ML-DFT (r2SCAN) gives Ca3Pt2P3 [Cmcm] a reflectance dip wavelength of 566 nm.

ML-r2SCAN+rVV10 gives NaLiReCl6 [Fm-3m] (at 300 K) a percentage contribution of tunneling to thermal conductivity of 19.5.